Predictions of a model fitted to DFT

Q: What does ML-r²SCAN give for Hf2N2O (Immm) (at a temperature of 300 K)?
A: The heat-capacity-weighted anharmonic phonon linewidth as a percentage of frequency is 1.44.

Q: What does ML-r²SCAN give for PtYNb (P4/nmm)?
A: The product of resistivity and electron mean free path along the most favourable axis is 11.2 ×10⁻¹⁶ Ω m².

Q: What does ML-r2SCAN shifted to the HSE06 gap give for SrY3Ga2SbO7 (I-4m2)?
A: The real part of the complex refractive index at 589 nm is 2.69.

Q: What does ML-r²SCAN give for Fe4SrIn2 (R-3m)?
A: The reflectance R(λ_dip) is 43.2 %.